According to ML-r2SCAN meta-GGA, Pd8RhNi2 [C2/m, no. 12] has a crystallographic density D_x of 11 g/cm^3.